Machine-learning estimates, not calculations

[estimated DFT-HSE06] monoclinic HfO2, (C_Hf + W_Hf) complex: E_bind (C_Hf^{0} + W_Hf^{+1} -> (C_Hf-W_Hf)^{+1}, energy cost of separating the pair) = 0.74 eV
[ML-DFT-HSE06] gallium phosphide (GaP), (As_Ga + O_i) complex (remark: shallow levels aren't counted): charge-state transition level (+1/0) referenced to the VBM = 1.1 eV
[ML-DFT-HSE06] α-quartz SiO2 (P3221), (N_O + V_Si) complex: E_bind (N_O^{0} + V_Si^{0} -> (N_O-V_Si)^{0}, energy cost of separating the pair) = 3.3 eV
[ML-predicted DFT-r2SCAN] AlN (P63mc), Mn migration by the interstitial mechanism, wurtzite, charge +1: migration barrier = 2.18 eV
[estimated DFT-HSE06] gallium nitride (GaN), Co_i diffusion, neutral: migration barrier = 0.74 eV
[ML-predicted DFT-HSE06] monoclinic ZrO2 (P21/c), Mo_i diffusion, +3 charge state: migration barrier = 2.43 eV
[surrogate DFT-HSE06] zinc-blende SiC, (F_C + Se_C) complex: E_bind (F_C^{+1} + Se_C^{+2} + 2 e⁻ -> (F_C-Se_C)^{+1}, energy cost of separating the pair) = 0.9 eV
[surrogate DFT-HSE06] cadmium telluride (CdTe), (Br_Te + Be_i) complex: E_bind (Br_Te^{+1} + Be_i^{+2} -> (Br_Te-Be_i)^{+3}, energy cost of separating the pair) = -0.57 eV
[ML-predicted DFT-HSE06] theta-Al2O3, (Ga_Al + In_Al) complex: E_bind (neutral pair from neutral constituents, energy cost of separating the pair) = 0.01 eV
[ML-estimated DFT-HSE06] alpha-quartz GeO2, (Be_Ge + W_Ge) complex: E_bind (Be_Ge^{-2} + W_Ge^{+2} -> (Be_Ge-W_Ge)^{0}, energy cost of separating the pair) = 3.49 eV
[estimated DFT-HSE06] c-In2O3, (Mo_In + V_O) complex: E_bind (neutral pair from neutral constituents, energy cost of separating the pair) = 0.37 eV
[ML-predicted DFT-HSE06] wurtzite ZnO (P63mc), interstitial Mn next to interstitial N: E_bind (Mn_i^{+2} + N_i^{+1} -> (Mn_i-N_i)^{+3}, energy cost of separating the pair) = 1.11 eV
[estimated DFT-HSE06] ordered Hf0.5Zr0.5O2 (Pc), (Al_Hf + N_i) complex, ordered arrangement of the alloy atoms (remark: shallow levels aren't counted): charge-state transition level (0/-1) referenced to the VBM = 2.97 eV
[ML-estimated DFT-HSE06] beta-Si3N4, (Na_Si + Zr_Si) complex: E_bind (Na_Si^{-1} + Zr_Si^{0} -> (Na_Si-Zr_Si)^{-1}, energy cost of separating the pair) = 0.68 eV
[surrogate DFT-HSE06] β-Ga2O3 (C2/m), He_i diffusion, +2 charge state: migration barrier = 0.82 eV
[estimated DFT-HSE06] gallium antimonide (GaSb), (Al_Ga + N_i) complex: E_bind (neutral pair from neutral constituents, energy cost of separating the pair) = 0.3 eV